Estimated by a model fitted to DFT

Q: What does ML-estimated r2SCAN+rVV10 give for Fm-3m TiN(100) on P-3m1 Pr2O2S(0001) (remark: this method failed a lab check: work of separation)?
A: The W$_{sep}$ is 0.96 J m⁻².

Q: What does ML-estimated r2SCAN+rVV10 give for strontium (001) in contact with strontium orthotitanate (001) (K2NiF4 type) (remark: this method failed a lab check: a work of adhesion's change between two substrates)?
A: The W$_{sep}$ is 0.57 J m⁻².

Q: What does ML-estimated r2SCAN+rVV10 give for the CaAg (010) (Cmcm)/CsS (101) (Immm) interface (remark: this method failed a lab check: work of separation)?
A: The W$_{sep}$ is 1.17 J m⁻².

Q: What does ML-estimated r2SCAN+rVV10 give for Fm-3m LaTe(100) on Pm-3m Ti3AlC(100)?
A: The W$_{sep}$ is 1.48 J m⁻².